Crystal & Method & Remark & Work of separation [J/m²] \\
\hline
I4/mmm In (001)/P2$_1$2$_1$2 Pd$_7$Se$_4$ (010) stack & ML-r2SCAN+rVV10 & this method failed a lab check & 2.2 \\
Cmcm YSi (111)/P6$_3$mc BeO (11$\bar{2}$0) stack & ML-r2SCAN+rVV10 & this method failed a lab check & 0.7 \\
Fm$\bar{3}$m NbC (100)/P6/mmm BaAg$_5$ (11$\bar{2}$1) stack & ML-r2SCAN+rVV10 & this method failed a lab check & 1.4 \\
I4/mcm Mo$_5$Si$_3$ (100)/C2/m CuAl (001) stack & ML-r2SCAN+rVV10 & this method failed a lab check & 3.8 \\
Pm$\bar{3}$m Cu$_3$Au (100)/Fm$\bar{3}$m CaSe (100) stack & ML-r2SCAN+rVV10 & this method failed a lab check & 1.1 \\
Immm CsO (011)/I4$_1$/amd HfSiO$_4$ (101) stack & ML-r2SCAN+rVV10 & this method failed a lab check & 1.2 \\
R$\bar{3}$m Al$_4$C$_3$ (0001)/I4$_1$/amd YSi$_2$ (001) stack, fit 3 & ML-r2SCAN+rVV10 & this method failed a lab check & 0.9 \\
Fm$\bar{3}$m Pt (111)/R$\bar{3}$m Ba$_2$NF (10$\bar{1}$1) stack & ML-r2SCAN+rVV10 & this method failed a lab check & 1.6 \\